- non-crystalline 78.8ZrO₂–8.5B₂O₃–8.5La₂O₃–4.2Ta₂O₅ (mol%): ML-r²SCAN+rVV10 (remark: a learned potential made the glass) elastic modulus (E) 116 GPa
- amorphous Si94O6 at 2.470 g/cm³: ML-r²SCAN+rVV10 (remark: a learned potential made the glass) elastic modulus (E) 122 GPa